At the ML-RPBE level, the (112) surface of Cd2TeS (P-4m2) shows an adsorption energy of O by RPBE of 2.0 eV.
At the ML-r2SCAN+rVV10 with HSE06 band edges level, Mg on Al's site in ZnAl2Te4 (I-4) (in the growth that favours it most) (remark: further charges may be stable) shows a formation energy with Fermi level in mid gap of 0.1 eV.
At the ML-HSE06 level, Mo7CS16 (Cm) shows a predicted band gap of 0.9 eV.
At the ML-r2SCAN level, a neutral Ga vacancy defect (VGa) in LaBeGa2 (F-43m) (Ga-rich) shows a defect formation energy of 0.5 eV.